AgMg(110) on In2O3(11−20) (corundum structure)
functional: ML-r2SCAN+rVV10
remark: this method failed a lab check
work of separation: 1.89 J/m²

Ag(111) on Ca-terminated CaZrO3(010) (orthorhombic perovskite structure)
functional: ML-r2SCAN+rVV10
remark: this method failed a lab check
work of separation: 0.78 J/m²

CoAl(110) on Ta2C(01−11) (anti-CdI2 structure)
functional: ML-r2SCAN+rVV10
remark: this method failed a lab check
work of separation: 3.75 J/m²

Os(0001) on GaN(10−10) (wurtzite structure)
functional: ML-r2SCAN+rVV10
remark: this method failed a lab check
work of separation: 2.46 J/m²

Ir(111) on V2O5(001) (shcherbinaite structure)
functional: ML-r2SCAN+rVV10
remark: this method failed a lab check
work of separation: 0.81 J/m²

Al(001) on ZrO2(111) (baddeleyite structure)
functional: ML-r2SCAN+rVV10
remark: this method failed a lab check
work of separation: 1.01 J/m²

K(110) on Ta2Si(101) (CuAl2 structure)
functional: ML-r2SCAN+rVV10
remark: this method failed a lab check
work of separation: 1.10 J/m²

Ti(0001) on B-terminated ReB2(0001) (rhenium diboride structure)
functional: ML-r2SCAN+rVV10
remark: this method failed a lab check
work of separation: 5.70 J/m²